Neural-network predictions for materials that may not exist

* Ca2TaVO6 (P-1, #2): ML-r2SCAN+U splitting between the top valence band and the next same-spin band 0.017 eV